Estimates, from a fitted model

The ML-estimated refractive index of Ca2P2O5 is 1.7.
The ML-estimated refractive index of BiLaS3 is 3.4.
The ML-estimated refractive index of In2Be3Ge6O18 is 1.8.